The following values are all machine-learning estimates of the named functional's results, rather than calculations or measurements. Some random noise has been added.

The estimated HSE06 number for the binding energy (neutral pair relative to its separate neutral parts, positive if bound) of a pair of adjacent defects in SiGe, ordered as zinc blende (the real alloy is random) comprising the H-on-Ge substitution and one Y atom in place of a host Si atom is 3.2 eV.
In this work, the relaxed interfacial work of separation for an interface holding 8.0 C atoms per square nanometre between Ir(001) and pseudobrookite-type Ta3N5(011) (remark: this method failed its lab check) at the estimated r2SCAN+rVV10 level is 2.0 J/m2.
The estimated HSE06 pair binding strength (energy by which the neutral pair lies below its separate neutral constituents) for monolayer MoSe2 with Ta substituting for Mo sitting right next to one Ni atom in place of a host Mo atom is 0.7 eV.
Entry for the Pt_i defect at the boundary between Si(110) and a film of Sn (remark: an idealized interface): estimated r2SCAN dopant segregation energy (positive if the dopant prefers the semiconductor interior to every interface site) = -1.82 eV.
For ZrIr3 on Si(111) with Sb at a site normally held by Si at the interface (remark: an idealized interface), estimated r2SCAN gives the segregation energy (best interface site versus semiconductor bulk, negative values favour pile-up) as -0.65 eV.
Within the estimated HSE06 approximation, the interstitial trapping energy (energy before capture minus energy after, neutral charge states throughout) for an interstitial Ag atom attached to the Sb3V complex in silicon takes the value 2.92 eV.
For the relaxed work of separation (impurity left on the energetically preferred surface) for W(110) on Nb2C(0001) (anti-CdI2 structure) with 7.1 F atoms per square nanometre trapped beneath the film (remark: this method has passed no lab check, and failed one on pairs that react), the estimated r2SCAN+rVV10 value is 1.72 J/m².
Estimated segregation energy (best interface site versus semiconductor bulk, negative values favour pile-up) for an extra Ni atom between lattice sites located at the Si(110)/VPt2 boundary (remark: an idealized interface) (estimated r2SCAN): about -1.8 eV.
According to estimated HSE06, the overall cluster binding energy (all species neutral, positive when more stable than the fully separated parts) for a cluster of two Se and one In substituted next to a vacancy in germanium equals about 5.6 eV.
